Task: estimate the ML-r2SCAN+U result for BiK3O3 in C2/m.
Answer: bulk elastic modulus 27.3 GPa

Q: What does ML-r2SCAN+rVV10 give for CaPdTe in P2_13?
A: The bulk elastic modulus is 64 GPa.